Learned estimates of DFT results for real and hypothetical materials

Within ML-r2SCAN meta-GGA, melt-quenched amorphous GeTeS (atomic ratio Ge:Te:S = 44:43:13) (remark: a learned potential made the glass) is found to have a static dielectric constant of 26.0.

melt-quenched amorphous ZnSe₃ was studied in ML-r2SCAN meta-GGA (remark: a learned potential made the glass), where its static dielectric constant equals 11.0.

Within ML-r2SCAN meta-GGA, melt-quenched amorphous Ti–Nb–La–O (16.9 at.% Ti, 8.9 at.% Nb, 7.3 at.% La and 66.9 at.% O) (remark: a learned potential made the glass) is found to have a static dielectric constant of 27.5.

Within ML-r2SCAN meta-GGA, melt-quenched amorphous Sc–Lu–Zr–O (26.1 at.% Sc, 7.8 at.% Lu, 5.1 at.% Zr and 61 at.% O) (remark: a learned potential made the glass) is found to have a static dielectric constant of 19.7.

amorphous Si57Ta43 oxide was studied in ML-r2SCAN meta-GGA (remark: a learned potential made the glass), where its static dielectric constant equals 8.0.

melt-quenched amorphous Zn–Sn–Mg–O (43.96 at.% Zn, 3.38 at.% Sn, 0.97 at.% Mg and 51.69 at.% O) was studied in ML-r2SCAN meta-GGA (remark: a learned potential made the glass), where its static dielectric constant equals 12.6.

melt-quenched amorphous Hf–Al–Ta–O (23 at.% Hf, 5.3 at.% Al, 5 at.% Ta and 66.6 at.% O) was studied in ML-r2SCAN meta-GGA (remark: a learned potential made the glass), where its static dielectric constant equals 17.7.

amorphous Ti40Ga37Si23 oxide was studied in ML-r2SCAN meta-GGA (remark: a learned potential made the glass), where its static dielectric constant equals 12.6.

amorphous Zr32Hf28Sr23Al17 oxide was studied in ML-r2SCAN meta-GGA (remark: a learned potential made the glass), where its static dielectric constant equals 16.5.

amorphous Si88Co8Mg4 oxide was studied in ML-r2SCAN meta-GGA (remark: a learned potential made the glass), where its static dielectric constant equals 4.27.

melt-quenched amorphous Hf–Al–P–O (17.8 at.% Hf, 8.4 at.% Al, 7.4 at.% P and 66.5 at.% O) was studied in ML-r2SCAN meta-GGA (remark: a learned potential made the glass), where its static dielectric constant equals 11.5.

Within ML-r2SCAN meta-GGA, a-ZrGe (atomic ratio Zr:Ge = 79:21) (remark: a learned potential made the glass) is found to have a static dielectric constant of 18.4.

melt-quenched amorphous Nb–Y–O (22.8 at.% Nb, 8 at.% Y and 69.1 at.% O) was studied in ML-r2SCAN meta-GGA (remark: a learned potential made the glass), where its static dielectric constant equals 22.0.

melt-quenched amorphous FeH (atomic ratio Fe:H = 71:29, ρ = 1.435 g/cm³) was studied in ML-r2SCAN meta-GGA (remark: a learned potential made the glass), where its static dielectric constant equals 10.6.

Within ML-r2SCAN meta-GGA, melt-quenched amorphous Hf–Zr–Ti–O (22.3 at.% Hf, 6 at.% Zr, 5 at.% Ti and 66.7 at.% O) (remark: a learned potential made the glass) is found to have a static dielectric constant of 21.2.

melt-quenched amorphous Al–Ti–Nb–O (16.1 at.% Al, 12.2 at.% Ti, 6.6 at.% Nb and 65.1 at.% O) was studied in ML-r2SCAN meta-GGA (remark: a learned potential made the glass), where its static dielectric constant equals 17.5.

Within ML-r2SCAN meta-GGA, melt-quenched amorphous GeSiTeSe (atomic ratio Ge:Si:Te:Se = 16:7:55:22) (remark: a learned potential made the glass) is found to have a static dielectric constant of 17.3.

Within ML-r2SCAN meta-GGA, melt-quenched amorphous Hf–In–Sn–O (17.1 at.% Hf, 9.8 at.% In, 8 at.% Sn and 65 at.% O) (remark: a learned potential made the glass) is found to have a static dielectric constant of 17.1.

Within ML-r2SCAN meta-GGA, melt-quenched amorphous GeAsSeS (atomic ratio Ge:As:Se:S = 27:22:9:42) (remark: a learned potential made the glass) is found to have a static dielectric constant of 9.7.

melt-quenched amorphous Si–Mg–Ti–O (21.8 at.% Si, 14.9 at.% Mg, 1.5 at.% Ti and 61.7 at.% O) was studied in ML-r2SCAN meta-GGA (remark: a learned potential made the glass), where its static dielectric constant equals 6.63.

amorphous W58La38Sn4 oxide was studied in ML-r2SCAN meta-GGA (remark: a learned potential made the glass), where its static dielectric constant equals 13.9.

amorphous Zn48As43Ti9 oxide was studied in ML-r2SCAN meta-GGA (remark: a learned potential made the glass), where its static dielectric constant equals 11.8.

Within ML-r2SCAN meta-GGA, melt-quenched amorphous Zr–Ti–Bi–O (16.4 at.% Zr, 13.3 at.% Ti, 4.4 at.% Bi and 65.9 at.% O) (remark: a learned potential made the glass) is found to have a static dielectric constant of 26.5.

Within ML-r2SCAN meta-GGA, melt-quenched amorphous Al–In–O (22 at.% Al, 18 at.% In and 60 at.% O) (remark: a learned potential made the glass) is found to have a static dielectric constant of 11.8.

Within ML-r2SCAN meta-GGA, melt-quenched amorphous Si–Y–Al–Hf–O–N (25.3 at.% Si, 6.3 at.% Y, 4.1 at.% Al, 1.5 at.% Hf, 50.3 at.% O and 12.6 at.% N) (remark: a learned potential made the glass) is found to have a static dielectric constant of 8.1.

amorphous Te67La33 oxide was studied in ML-r2SCAN meta-GGA (remark: a learned potential made the glass), where its static dielectric constant equals 17.9.

Within ML-r2SCAN meta-GGA, amorphous Sn50Zn28In22 oxide (remark: a learned potential made the glass) is found to have a static dielectric constant of 15.0.

melt-quenched amorphous GeSiSbTe (atomic ratio Ge:Si:Sb:Te = 4:15:43:38) was studied in ML-r2SCAN meta-GGA (remark: a learned potential made the glass), where its static dielectric constant equals 28.9.

Within ML-r2SCAN meta-GGA, melt-quenched amorphous Y–Si–O–N (21.8 at.% Y, 16.4 at.% Si, 54.4 at.% O and 7.4 at.% N) (remark: a learned potential made the glass) is found to have a static dielectric constant of 13.0.

Within ML-r2SCAN meta-GGA, melt-quenched amorphous La–Ga–P–O (16 at.% La, 14.6 at.% Ga, 6.7 at.% P and 62.7 at.% O) (remark: a learned potential made the glass) is found to have a static dielectric constant of 15.2.

Within ML-r2SCAN meta-GGA, melt-quenched amorphous La–Al–O (32.8 at.% La, 7.2 at.% Al and 60 at.% O) (remark: a learned potential made the glass) is found to have a static dielectric constant of 23.9.

amorphous Sb35Zn33In32 oxide was studied in ML-r2SCAN meta-GGA (remark: a learned potential made the glass), where its static dielectric constant equals 15.1.